Learned estimates of DFT results for real and hypothetical materials (not calculations):

ML-r²SCAN+rVV10 with HSE06 band edges predicts that germanium substituting for indium in ordered In<sub>0.5</sub>Al<sub>0.5</sub>Sb (R3m) (at the defect's most favorable μ limit) (remark: further charges may be stable) has a formation energy with Fermi level in mid gap of 0.64 eV.
ML-r²SCAN+rVV10 with HSE06 band edges gives a film of F-43m ZnSe (110) on P6<sub>3</sub>/mmc LaSeF (0001) a valence offset (film less substrate) of -0.14 eV.
ML-r2SCAN predicts that GaP (001) with an YB<sub>2</sub> overlayer has an interface energy of 0.26 J/m².
ML-r²SCAN+rVV10 predicts that the Sc<sub>2</sub>Si<sub>2</sub>O<sub>7</sub> (110)–Zn (0001) interface (remark: this method failed a lab check) has a work of separation of 0.46 J/m².
ML-r²SCAN with hybrid band edges gives the Si–amorphous Si<sub>0.9</sub>Lu<sub>0.1</sub>O<sub>1.95</sub> interface (remark: a learned potential made the glass; this method failed a lab check) an electron barrier of 2.81 eV.
ML-HSE06 with spin–orbit coupling gives the interface of Si<sub>0.875</sub>Ge<sub>0.0625</sub>Sn<sub>0.0625</sub> with Ge<sub>0.5625</sub>Si<sub>0.4375</sub> on Si<sub>0.375</sub>Sn<sub>0.625</sub>(001) (remark: this method failed a lab check) an electron barrier from the first layer into the second of 0.20 eV.
ML-r2SCAN gives Sr3AlSb3 (Pnma) a shear modulus of 22.0 GPa.
ML-r²SCAN+rVV10 with HSE06 band edges gives 1L antimonene in contact with Sn (101) (remark: this method failed a lab check) an electron barrier of 0.74 eV.
ML-r2SCAN gives Ga<sub>6</sub>Cu<sub>15</sub>BPt<sub>9</sub> (Pmmm) an estimated band gap of 0.00 eV.
ML-HSE06 predicts that amorphous S72Sr28 oxide (remark: a learned potential made the glass) has an estimated gap with tail states of 5.42 eV.
ML-r²SCAN+rVV10 predicts that amorphous C31H30Se26N13 at 2.168 g/cm³ (remark: a learned potential made the glass) has a formation energy of 0.01 eV/atom.
ML-HSE06 with spin–orbit coupling predicts that the interface of In<sub>0.3125</sub>Al<sub>0.6875</sub>As<sub>0.5625</sub>Sb<sub>0.4375</sub> with Al<sub>0.75</sub>In<sub>0.25</sub>Sb on InAs<sub>0.9375</sub>Sb<sub>0.0625</sub>(110) (remark: this method failed a lab check) has a hole barrier from the first layer into the second of -0.33 eV.
ML-r2SCAN gives largely disordered CrHf/amorphous ZrO<sub>2</sub> (remark: a learned potential made the glass; this method failed a lab check) an effective work function of 3.58 eV.
ML-r2SCAN predicts that Y<sub>5</sub>Mn<sub>2</sub>Zn<sub>5</sub>Pt<sub>3</sub>Au<sub>5</sub> (C2/m) has a phonon-limited resistivity at 300 K of 61 μΩ cm.
ML-r²SCAN+rVV10 with HSE06 band edges gives AgMg(110) on Ga2O3(01−12) (corundum structure) an electron barrier of 0.68 eV.
ML-HSE06 gives Ti<sub>2</sub>GeH (I4/mcm) an estimated band gap of 0.00 eV.
ML-r²SCAN+rVV10 predicts that a neutral vacancy on the selenium sublattice in Na<sub>4</sub>Ge<sub>2</sub>Se<sub>5</sub> (P-1) (Se-rich) has a formation energy of 1.59 eV.
ML-r²SCAN+rVV10 predicts that BaSrRhAs (Amm2) has an estimated band gap of 0.00 eV.
ML-r²SCAN with HSE06's shift predicts that Al<sub>0.7</sub>B<sub>0.23</sub>Si<sub>0.07</sub>O<sub>1.535</sub> glass (remark: a learned potential made the glass; this method failed a lab check) has an estimated Tauc gap of 6.14 eV.
ML-r2SCAN predicts that Al<sub>0.68</sub>Ga<sub>0.32</sub>O<sub>1.5</sub> glass (remark: a learned potential made the glass) has a static dielectric constant of 9.5.
ML-r2SCAN predicts that Hf6ReO14 (P-421m) has an estimated band gap of 1.30 eV.
an ML model of a learned potential gives Si<sub>0.65</sub>La<sub>0.23</sub>Sr<sub>0.12</sub>O<sub>1.765</sub> glass a density of 3.56 g/cm³.
ML-HSE06 with spin–orbit coupling gives GaAs0.4375P0.5625/GaAs on Al0.9375Ga0.0625As(001) (remark: this method failed a lab check) an electron barrier from the first layer into the second of -0.26 eV.
ML-r2SCAN gives Al<sub>2</sub>Mo<sub>3</sub>N<sub>6</sub> (P6<sub>3</sub>22) an electronic permittivity of 12.6.
ML-r2SCAN gives TaMn<sub>11</sub>Ga<sub>3</sub>Sn (C222<sub>1</sub>) a formation energy of -0.08 eV/atom.
ML-r²SCAN with hybrid band edges gives amorphous Zr0.9Sc0.1O1.95 on monolayer MoTe2 (remark: a learned potential made the glass; this method failed a lab check) an electron barrier of 1.39 eV.
an ML model of a dielectric-dependent hybrid with spin–orbit coupling gives SrZrO3/Sr0.5Pb0.5Zr0.5Hf0.5O3 on LaInO3(001) (remark: this method failed a lab check) an electron barrier from the first layer into the second of -0.32 eV.
ML-evGW0 gives C7H9N2NaO6 (P-1) an estimated band gap of 5.33 eV.
ML-r2SCAN gives GaS<sub>2</sub> (P-1) an estimated band gap of 1.48 eV.
ML-r²SCAN+rVV10 gives Ba<sub>2</sub>ZnN (Pnma) a formation energy of -0.46 eV/atom.
ML-r2SCAN predicts that MgSeO4·2H2O (R3) has a formation energy of -1.28 eV/atom.
ML-r²SCAN with hybrid band edges predicts that the 1L WSe<sub>2</sub>–amorphous Hf<sub>0.7</sub>La<sub>0.3</sub>O<sub>1.85</sub> interface (remark: a learned potential made the glass; this method failed a lab check) has an electron barrier of 2.24 eV.